Machine-learning estimates, not calculations

Q: What does surrogate r²SCAN+rVV10 give for Pnma Nb2C(201) on Fm-3m DyH2(111)?
A: The work of separation is 2.48 J/m².

Q: What does surrogate r²SCAN+rVV10 give for P-421m BaTe3(100) on R-3m Sr2NBr(0001)?
A: The work of separation is 0.34 J/m².

Q: What does surrogate r²SCAN+rVV10 give for BaMg2Sb2 (0001)/YOF (0001)?
A: The work of separation is 0.42 J/m².

Q: What does surrogate r²SCAN+rVV10 give for Fd-3m HfW2(111) on I4/mmm Pa(110)?
A: The work of separation is 5.29 J/m².

Q: What does surrogate r²SCAN+rVV10 give for Fm-3m La(100) on P63/mmc Er(10-10)?
A: The work of separation is 1.88 J/m².

Q: What does surrogate r²SCAN+rVV10 give for V2GaC (0001)/Ru (10-11)?
A: The work of separation is 6.29 J/m².

Q: What does surrogate r²SCAN+rVV10 give for CuAu(101) on CaMoO4(001) (scheelite structure) (remark: this method failed a lab check: a work of adhesion's change between two substrates)?
A: The work of separation is 0.52 J/m².

Q: What does surrogate r²SCAN+rVV10 give for MgGeN2 (010)/WSe2 (0001)?
A: The work of separation is 0.4 J/m².

Task: estimate the surrogate r²SCAN+rVV10 result for Ti2Se (100)/ZrS (001).
Answer: work of separation 2.05 J/m²

Q: What does surrogate r²SCAN+rVV10 give for Li2S (111)/trigonal La2O3 (01-11)?
A: The work of separation is 0.93 J/m².

Task: estimate the surrogate r²SCAN+rVV10 result for PrB6 (111)/AlTi4N3 (0001).
Answer: work of separation 4.04 J/m²

Q: What does surrogate r²SCAN+rVV10 give for TiSi2 (021) (Cmcm)/Cu3VS4 (110) (remark: this method failed a lab check: work of separation)?
A: The work of separation is 1.24 J/m².

Q: What does surrogate r²SCAN+rVV10 give for CaSe (100)/BaMg2P2 (10-11)?
A: The work of separation is 0.81 J/m².

Q: What does surrogate r²SCAN+rVV10 give for Ti2AlN (0001)/monoclinic ZrO2 (110) (remark: this method failed a lab check: work of separation)?
A: The work of separation is 2.36 J/m².

Task: estimate the surrogate r²SCAN+rVV10 result for ZrSi2 (021)/TlInTe2 (100) (remark: this method failed a lab check: work of separation).
Answer: work of separation 0.69 J/m²

Q: What does surrogate r²SCAN+rVV10 give for Nb(110) on WO2(111) (tugarinovite structure) (remark: this method has passed no lab check, and failed one on pairs that react)?
A: The work of separation is 3.11 J/m².

Q: What does surrogate r²SCAN+rVV10 give for Pm-3m YbPd(110) on Imma MgB7(010) (remark: this method failed a lab check: work of separation)?
A: The work of separation is 2.87 J/m².

Task: estimate the surrogate r²SCAN+rVV10 result for V3Sb (100)/MgWO4 (110) (remark: this method failed a lab check: work of separation).
Answer: work of separation 1.91 J/m²

Task: estimate the surrogate r²SCAN+rVV10 result for Fm-3m TaN(100) on P4/mmm TiAl(001).
Answer: work of separation 4.01 J/m²

Task: estimate the surrogate r²SCAN+rVV10 result for P3221 SiO2(10-11) on Pnma Sn2S3(001).
Answer: work of separation 1.31 J/m²

Q: What does surrogate r²SCAN+rVV10 give for TaIr3 (110)/Mg2Si (111) (remark: this method failed a lab check: work of separation)?
A: The work of separation is 3.96 J/m².

Task: estimate the surrogate r²SCAN+rVV10 result for CoPt (101)/RbHgF3 (100) (remark: this method failed a lab check: work of separation).
Answer: work of separation 1.58 J/m²

Task: estimate the surrogate r²SCAN+rVV10 result for RuO2 (110)/Ca3BN3 (110) (remark: this method failed a lab check: work of separation).
Answer: work of separation 2.18 J/m²

Task: estimate the surrogate r²SCAN+rVV10 result for PaIr3 (100)/TmMg (100).
Answer: work of separation 4.7 J/m²

Q: What does surrogate r²SCAN+rVV10 give for NaI (100)/PbSe (110)?
A: The work of separation is 0.27 J/m².

Task: estimate the surrogate r²SCAN+rVV10 result for TaO2 (110)/TmAu (100).
Answer: work of separation 2.86 J/m²

Q: What does surrogate r²SCAN+rVV10 give for Cmcm HfSi2(010) on Fm-3m SrF2(111) (remark: this method failed a lab check: work of separation)?
A: The work of separation is 0.84 J/m².

Q: What does surrogate r²SCAN+rVV10 give for WC (10-11)/Ca2Ge (001) (remark: this method failed a lab check: work of separation)?
A: The work of separation is 2.09 J/m².

Q: What does surrogate r²SCAN+rVV10 give for GaAs (100)/MgAl2O4 (100)?
A: The work of separation is 2.21 J/m².

Task: estimate the surrogate r²SCAN+rVV10 result for P63/mcm Zr5Si3(10-10) on I4/mcm Ta2B(101).
Answer: work of separation 4.37 J/m²

Task: estimate the surrogate r²SCAN+rVV10 result for RuO2 (101)/Ag (111).
Answer: work of separation 1.21 J/m²

Task: estimate the surrogate r²SCAN+rVV10 result for AuSn4 (010)/NbIr (101).
Answer: work of separation 2.5 J/m²